Output of a DFT surrogate for possibly hypothetical materials (not first-principles results):

LaWO4F in C2/m, #12, (11-1) slab / ML-DFT-r2SCAN / filled surface states above valence top: 0.43 eV
calcium yttrium zinc silicide (CaYZn2Si4) in F-43m, #216 / ML-DFT-r2SCAN / colour CIELAB (L*): 77